Estimates, from a fitted model

Columns: ML-estimated Young's modulus [gigapascals]; ML-estimated melting point [kelvin]
RhNb₂: 167 1900
TiNbGaN₃: 335 2000
H₈AuN₃O₆: 18.6 360
Fe₀.₀₃V₀.₉₇Si₂: 342 1900
HfV₂Sn₄: 148 1400
Co₀.₉₆Fe₀.₀₄Sb₃: 148 1100
CeGeNd: 73 1800
ScCuSeS: 89 1500
cubic Ni₀.₉₈W₀.₀₂ [Fm3̄m, No. 225]: 221 1700
AsW₆: 312 2400
Lu₁₂Fe₂Pb₃: 85 1600
PbS₂: 63 1000
SrMn4Ni: 88 1300
HfNbVTiTbC5: 361 2700
YIr₃: 153 2200
Zr2B: 190 2100
ZnB₂Se₄: 99 1200
TaPY₂O₈: 176 2100
cubic Ga₀.₂₄Te₀.₅₆Co₆.₃₂W₀.₈₈ [Pm3̄m, No. 221]: 208 1500
Nb0.9Zr0.1N: 429 2600
LaTaAl₂O₇: 192 2000
BeAl₂C₂: 285 2100
GdBPt: 122 1900
Cu₂VO₃(AsO₄): 88 1200